Compound; Functional; Remark; Estimated Tauc gap energy E_T [eV]
amorphous Te0.59K0.29Ga0.12; ML-r2SCAN with HSE06's shift; "a learned potential made the glass; this method failed a lab check"; 1.16
amorphous Si0.59Ca0.32Mg0.09O1.59; ML-r2SCAN with HSE06's shift; "a learned potential made the glass; this method failed a lab check"; 6.43
amorphous Zr0.64Bi0.25Nb0.08Ta0.03O1.93; ML-r2SCAN with HSE06's shift; "a learned potential made the glass; this method failed a lab check"; 4.01
amorphous Y66B26Mg8 oxide; ML-r2SCAN with HSE06's shift; "a learned potential made the glass; this method failed a lab check"; 5.70
amorphous Al0.8Ta0.15Hf0.05O1.68; ML-r2SCAN with HSE06's shift; "a learned potential made the glass; this method failed a lab check"; 5.16
amorphous Ga0.74Si0.16Zr0.1O1.63; ML-r2SCAN with HSE06's shift; "a learned potential made the glass; this method failed a lab check"; 4.17
amorphous aluminum silicon oxynitride (Si/(Al+Si) = 0.35, N/(N+O) = 0.15); ML-r2SCAN with HSE06's shift; "a learned potential made the glass; this method failed a lab check"; 5.55
amorphous Ta0.77Zr0.23O2.39; ML-r2SCAN with HSE06's shift; "a learned potential made the glass; this method failed a lab check"; 4.70
amorphous Si80Y16La4 oxide; ML-r2SCAN with HSE06's shift; "a learned potential made the glass; this method failed a lab check"; 6.65
amorphous Al0.86Mg0.14O1.43; ML-r2SCAN with HSE06's shift; "a learned potential made the glass; this method failed a lab check"; 5.32
amorphous Te0.49In0.3Se0.21; ML-r2SCAN with HSE06's shift; "a learned potential made the glass; this method failed a lab check"; 0.91
amorphous As15Ge23Se62; ML-r2SCAN with HSE06's shift; "a learned potential made the glass; this method failed a lab check"; 1.59
amorphous Sn0.84B0.16O1.92; ML-r2SCAN with HSE06's shift; "a learned potential made the glass; this method failed a lab check"; 2.44
amorphous Si0.28Te0.26As0.24Se0.22; ML-r2SCAN with HSE06's shift; "a learned potential made the glass; this method failed a lab check"; 1.36
amorphous Al0.71Mg0.29O1.35; ML-r2SCAN with HSE06's shift; "a learned potential made the glass; this method failed a lab check"; 5.11
amorphous Nb0.66Ta0.34O2.5; ML-r2SCAN with HSE06's shift; "a learned potential made the glass; this method failed a lab check"; 4.22
amorphous Si0.79Sc0.14Ti0.07O1.93; ML-r2SCAN with HSE06's shift; "a learned potential made the glass; this method failed a lab check"; 5.06
amorphous Ti0.63Si0.37O2; ML-r2SCAN with HSE06's shift; "a learned potential made the glass; this method failed a lab check"; 4.34
amorphous Ta63Ga23Ca14 oxide; ML-r2SCAN with HSE06's shift; "a learned potential made the glass; this method failed a lab check"; 4.84
amorphous Hf0.59La0.29Ta0.12O1.91; ML-r2SCAN with HSE06's shift; "a learned potential made the glass; this method failed a lab check"; 5.22
amorphous Al65Ta19W16 oxide; ML-r2SCAN with HSE06's shift; "a learned potential made the glass; this method failed a lab check"; 4.38
amorphous Hf0.58Al0.33Ta0.09O1.88; ML-r2SCAN with HSE06's shift; "a learned potential made the glass; this method failed a lab check"; 5.20
amorphous Lu75Zr14Ba11 oxynitride with 35% N; ML-r2SCAN with HSE06's shift; "a learned potential made the glass; this method failed a lab check"; 3.21
amorphous Zn47As26W22Ge5 oxide; ML-r2SCAN with HSE06's shift; "a learned potential made the glass; this method failed a lab check"; 4.20
amorphous Al0.74Ta0.14Si0.12O1.7; ML-r2SCAN with HSE06's shift; "a learned potential made the glass; this method failed a lab check"; 5.23
amorphous Al0.57Mg0.24Si0.19O1.48; ML-r2SCAN with HSE06's shift; "a learned potential made the glass; this method failed a lab check"; 5.52
amorphous W64Zr21B15 oxide; ML-r2SCAN with HSE06's shift; "a learned potential made the glass; this method failed a lab check"; 4.18
amorphous Hf0.56Y0.24La0.2O1.78; ML-r2SCAN with HSE06's shift; "a learned potential made the glass; this method failed a lab check"; 5.48
amorphous Sb27Ge9S33Se31; ML-r2SCAN with HSE06's shift; "a learned potential made the glass; this method failed a lab check"; 1.79
amorphous Nb40Si32Sr28 oxide; ML-r2SCAN with HSE06's shift; "a learned potential made the glass; this method failed a lab check"; 4.61
amorphous Si0.71P0.12B0.1Y0.07O1.98; ML-r2SCAN with HSE06's shift; "a learned potential made the glass; this method failed a lab check"; 7.10
amorphous Zr52Al41In7 oxide; ML-r2SCAN with HSE06's shift; "a learned potential made the glass; this method failed a lab check"; 5.21